Machine-learning estimates, not calculations

[estimated r²SCAN+rVV10] tetragonal Pb2ZrTiO6(110) [perovskite (100)] on a cubic AlAs(110) substrate: interface separation energy = 1.4 J/m^2
[estimated r²SCAN+rVV10] R-3m NaTmS2(0001) on P63mc CdSe(11-20): interface separation energy = 0.4 J/m^2
[estimated r²SCAN+rVV10] hexagonal Ti2InN(0001) on an orthorhombic NiSi(111) substrate: interface separation energy = 4.5 J/m^2
[estimated r²SCAN+rVV10] P63/mmc InGaO3(0001) on P21/c Ag2SiS3(10-1): interface separation energy = 0.6 J/m^2
[estimated r²SCAN+rVV10] tetragonal Nb5Te4(100) on a fcc Al(111) substrate: interface separation energy = 0.4 J/m^2
[estimated r²SCAN+rVV10] I4/mmm NbGa3(101) on Im-3m Nb(100): interface separation energy = 3.9 J/m^2
[estimated r²SCAN+rVV10] WC-type ZrTe(10-11) on a trigonal SrMg2N2(10-11) substrate (remark: this method failed a lab check: work of separation): interface separation energy = 1.3 J/m^2
[estimated r²SCAN+rVV10] tetragonal NbAs(101) on a cubic TmAu(110) substrate: interface separation energy = 2.7 J/m^2
[estimated r²SCAN+rVV10] rhombohedral Ba3Nb2O8(0001) on a rhombohedral B6As(01-12) substrate: interface separation energy = 0.4 J/m^2
[estimated r²SCAN+rVV10] orthorhombic perovskite NaMgF3(001) on a tetragonal MgH2(100) substrate: interface separation energy = 1.3 J/m^2
[estimated r²SCAN+rVV10] hexagonal MoC(11-20) on a bcc Cr(110) substrate: interface separation energy = 4.3 J/m^2
[estimated r²SCAN+rVV10] cubic TiC(100) on a half-Heusler HoNiSb(110) substrate (remark: this method failed a lab check: work of separation): interface separation energy = 1.9 J/m^2
[estimated r²SCAN+rVV10] rock-salt InTe(100) on a tetragonal MgF2(110) substrate (remark: this method failed a lab check: work of separation): interface separation energy = 0.4 J/m^2
[estimated r²SCAN+rVV10] cubic NbO(100) on a monoclinic Pt6Si5(001) substrate: interface separation energy = 3.8 J/m^2
[estimated r²SCAN+rVV10] P-3m1 Sc2C(0001) on Fm-3m NaBr(100) (remark: this method failed a lab check: work of separation): interface separation energy = 0.5 J/m^2
[estimated r²SCAN+rVV10] perovskite Ti3AlC(111) on a hexagonal NbN(10-10) substrate: interface separation energy = 4 J/m^2